Machine-learning estimates, not calculations

{"formula": "monoclinic hafnium oxide", "case": "O_i–Mo_Hf complex", "xc": "surrogate HSE06", "remark": "shallow levels aren't counted", "(2+/0) thermodynamic transition level above the valence band edge [eV]": 1.73}